Learned estimates of DFT results for possibly hypothetical materials (not first-principles results):

According to ML-DFT (r2SCAN), the amorphous ZrO2–WHf interface (remark: a learned potential made the glass) has a work of separation W_sep without relaxation of 4.10 J/m².